| formula | functional | remark | electron barrier [eV] |
|---|---|---|---|
| hexagonal Ru(10-11)/β-PbF2(111) interface | ML-r2SCAN+rVV10 with HSE06 band edges | this method failed a lab check | 2.31 |